Estimates for ideal, clean interfaces

compound	theory	remark	result
I4/m Zr5Te4(100) on Cmcm TiSi2(010)	estimated r²SCAN+rVV10	-	interface separation energy 1.1 J/m2
tetragonal MoSi2(101) on top of triclinic HfZrO4(001) [baddeleyite (001)]	estimated r²SCAN+rVV10	this method failed a lab check: work of separation	interface separation energy 1.4 J/m2
cubic CoAl(110) on top of cubic K2Te(111)	estimated r²SCAN+rVV10	this method failed a lab check: work of separation	interface separation energy 0.3 J/m2
trigonal MgBr2(0001) on top of trigonal SrMg2As2(0001)	estimated r²SCAN+rVV10	-	interface separation energy 0.2 J/m2
rhombohedral PtCoO2(0001) on top of orthorhombic Ni2Ge(001)	estimated r²SCAN+rVV10	-	interface separation energy 5.1 J/m2
Fm-3m ZrB12(100) on R-3c LaCuO3(10-14)	estimated r²SCAN+rVV10	-	interface separation energy 3.2 J/m2
rhombohedral CsICl2(01-12) on top of orthorhombic Rb2PtS2(011)	estimated r²SCAN+rVV10	-	interface separation energy 0.3 J/m2
rhombohedral SrSn2As2(0001) on top of monoclinic As2S3(010)	estimated r²SCAN+rVV10	this method failed a lab check: work of separation	interface separation energy 0.3 J/m2
cubic Pb(100) on top of trigonal CaMg2N2(10-11)	estimated r²SCAN+rVV10	this method failed a lab check: work of separation	interface separation energy 0.7 J/m2
cubic Mo(100) on top of cubic AgSbF6(100)	estimated r²SCAN+rVV10	this method failed a lab check: work of separation	interface separation energy 2.8 J/m2
Al(001) on MoSi2(110) (molybdenum disilicide structure)	estimated r²SCAN+rVV10	this method has passed no lab check, and failed one on pairs that react	work of interfacial separation per unit area 2.6 J/m2
tetragonal CuGaS2(110) on top of rhombohedral InF3(10-14)	estimated r²SCAN+rVV10	-	interface separation energy 1.1 J/m2
orthorhombic MoO3(100) on top of tetragonal Cu2ZnSnS4(001)	estimated r²SCAN+rVV10	-	interface separation energy 0.7 J/m2
interface between Co(0001) and LaAlO3(10−14)	estimated r²SCAN+rVV10	this method failed a lab check: a work of adhesion's change between two substrates	work of interfacial separation per unit area 1.4 J/m2
P63mc ZnS(0001)B on P-3m1 HfS2(0001)	estimated r²SCAN+rVV10	-	interface separation energy 0.2 J/m2
cubic NbC(100) on top of cubic Ni3Si(100)	estimated r²SCAN+rVV10	-	interface separation energy 3.6 J/m2
hexagonal Ti2GaN(0001) on top of orthorhombic BaPd(111)	estimated r²SCAN+rVV10	-	interface separation energy 2.7 J/m2
P63/mmc BN(0001) on Fm-3m PbSe(100)	estimated r²SCAN+rVV10	-	interface separation energy 0.3 J/m2
P-31m Ta2N(10-10) on Fm-3m Pt(110)	estimated r²SCAN+rVV10	-	interface separation energy 4.9 J/m2
hexagonal NbN(10-10) on top of orthorhombic BaPbO3(121)	estimated r²SCAN+rVV10	this method failed a lab check: work of separation	interface separation energy 2 J/m2
P63/mmc C(0001) on I41/amd Sn(100)	estimated r²SCAN+rVV10	-	interface separation energy 0.3 J/m2
Cmcm Hf3AlN(001) on Pm-3m YZn(111)	estimated r²SCAN+rVV10	-	interface separation energy 2.7 J/m2
cubic LaMg2(111) on top of trigonal BaMg2Sb2(0001)	estimated r²SCAN+rVV10	this method failed a lab check: work of separation	interface separation energy 1.2 J/m2
trigonal TiS2(0001) on top of monoclinic HgCdO2(11-1)	estimated r²SCAN+rVV10	-	interface separation energy 0.5 J/m2